Calculated results with some random noise added

formula	symmetry	system	method	result
monoclinic HfO2	P21/c	C on O's site next to La on Hf's site	approximate HSE06 hybrid DFT	transition level below conduction band (+2/0) 2.31 eV
4H-SiC	-	P_Si–C_Si pair	approximate HSE06 hybrid DFT	binding energy (positive if they attract) (Fermi level at the valence band's top) -0.21 eV
monoclinic ZrO2	P21/c, No. 14	V_O–Ge_Zr pair	approximate HSE06 hybrid DFT	transition level above valence band (-1/-2) 3.86 eV